Approximate values from a learned model for materials that may not exist (not first-principles results).

Task: estimate the ML-HSE06+SOC result for In0.9375Al0.0625As/In0.75Al0.25P on GaSb(001) (remark: this method failed a lab check).
Answer: barrier height for electrons going from the first layer to the second layer 0.66 eV

Q: What does ML-r2SCAN+rVV10 with HSE06 band edges give for ZnPdF6(01-12) covered by Mo2C(101) (remark: this method failed a lab check)?
A: The electron barrier height is 0.76 eV.

Q: What does ML-DFT (r2SCAN) give for the (101) face of Ce3Ta2Fe6P14 (I4/mmm)?
A: The hydrogen adsorption energy calculated with the r²SCAN functional is -0.65 eV.

Q: What does ML-r2SCAN with HSE06 band edges give for an O_F center in Sr2TeF2 (I4/mmm) (remark: further charges may be stable)?
A: The (0/-) level relative to the valence band maximum is 0.17 eV.

Q: What does ML-hybrid DFT (HSE06) give for interstitial O in Y2Mo3O12 (Pbcn) (remark: further charges may be stable)?
A: The (+/0) level relative to the valence band maximum is 1.18 eV.

Task: estimate the ML-r2SCAN+U result for MnDyO3 (P63/mmc).
Answer: hole effective mass mp* 2.20 m0

Q: What does ML-G₀W₀@HSE06 with spin-orbit coupling give for TlAg(SeO4)2 (C2/m)?
A: The predicted energy band gap is 2.91 eV.

Q: What does ML-DFT (r2SCAN) give for the (321) face of ZrMn7 (Im-3m)?
A: The surface energy per unit area is 1.74 J/m².

Q: What does ML-DFT (PBEsol) give for Fe2IrB2 (P4/mbm)?
A: The compression modulus is 290 GPa.

Q: What does ML-r2SCAN+rVV10 with HSE06 band edges give for Sn(100) on MgO(110) (rock salt structure)?
A: The electron barrier height is 2.94 eV.

Task: estimate the ML-DFT (r2SCAN) result for a Vac_Sr^{0} center in Sr2Au4Sn3Sb (P-4m2) (Sr-rich).
Answer: defect formation energy 3.48 eV

Task: estimate the ML-DFT (r2SCAN) result for amorphous Zr64Hf29N7 oxide (remark: a learned potential made the glass).
Answer: low-frequency dielectric constant 22.2

Task: estimate the ML-r2SCAN+rVV10 result for the (10-10) face of ordered Cs0.5Rb0.5AgTe (R-3) (from the bulk band edges).
Answer: IP 3.65 eV

Q: What does an ML model of the study of adsorption in HSE06 (starting from r2SCAN's structures) give for the (201) surface of Bi10PdO9Br10 (P-4)?
A: The energy of oxygen adsorption with the Heyd–Scuseria–Ernzerhof (HSE06) functional is 2.20 eV.

Q: What does an ML model of a dielectric-dependent hybrid+SOC give for the CaGeO3/AgNbO3 interface (substrate: Ba0.5Sr0.5Sn0.5Ge0.5O3(001)) (remark: this method failed a lab check)?
A: The barrier height for electrons going from the first layer to the second layer is -0.42 eV.

Task: estimate the ML-r2SCAN with HSE06 band edges result for a Sb_Al center in CdAlSbTe (Cmc2_1) (at the chemical potential limit most favorable to the defect) (remark: further charges may be stable).
Answer: energy of defect formation with the Fermi level at the gap centre 1.50 eV